Learned estimates of DFT results for real and hypothetical materials

## In<sub>0.8125</sub>Al<sub>0.125</sub>Ga<sub>0.0625</sub>As/AlSb interface (substrate: ZnTe(001))
ML-HSE06+SOC results
remark: this method failed a lab check
VBM of In<sub>0.8125</sub>Al<sub>0.125</sub>Ga<sub>0.0625</sub>As relative to AlSb: -0.31 eV

## a-Ta<sub>2</sub>O<sub>5</sub>-HfO<sub>2</sub>-Al<sub>2</sub>O<sub>3</sub> (40.6 mol% Ta<sub>2</sub>O<sub>5</sub> and 15.6 mol% Al<sub>2</sub>O<sub>3</sub>, balance HfO<sub>2</sub>)
ML-r²SCAN with HSE06's shift results
remark: a learned potential made the glass; this method failed a lab check
estimated optical band gap (Tauc): 4.85 eV